Values estimated by a neural network for real and hypothetical materials (not simulated directly).

We ran ML-r2SCAN and HSE06 on Ca₂RhF₈ in C2/m and found that its clamped-ion dielectric permittivity ε(∞) is 2.42.
We ran ML-r2SCAN and r2SCAN+rVV10 on RaLa₂Te₄ in Cccm and found that its clamped-ion dielectric permittivity ε(∞) is 7.13.
We ran ML-HSE on Ag2NiSiS4 in Pmn21 and found that its clamped-ion dielectric permittivity ε(∞) is 6.28.
We ran ML-PBEsol+U on LaMoO₄ in C2/c and found that its clamped-ion dielectric permittivity ε(∞) is 5.20.
When Hf₂NbSnO₈ in P1̄ is calculated with ML-HSE06, on the structure from r2SCAN, the clamped-ion dielectric permittivity ε(∞) is 4.86.
We ran ML-r²SCAN on Ba₃W₂S₉ in R3̄c and found that its clamped-ion dielectric permittivity ε(∞) is 6.82.
When Sr2ZrSnO6 in Fm-3m is calculated with ML-r2SCAN0, the clamped-ion dielectric permittivity ε(∞) is 3.60.
We ran ML-r2SCAN and HSE06 on Sr₃HoTcTe₂O₁₃ in Pbcm and found that its clamped-ion dielectric permittivity ε(∞) is 3.96.